Estimates, from a fitted model

ML-estimated a-axis lattice constant [Angstrom]
tetragonal ErFe11HSi (No. 139), 9.79
P63/mmc Re0.7Os0.3, 2.871
Fm-3m TiCo$_2$B, 6.39
R-3 Na$_8$ZrO$_6$, 6.98
Pm-3n Ba$_4$P$_{20}$Pd$_3$, 9.19
P6$_3$/mcm La$_5$FePb$_3$, 9.94
F-43m Ta4GaSe4O4, 8.88
Fm-3m Cs2LiGdCl6, 9.51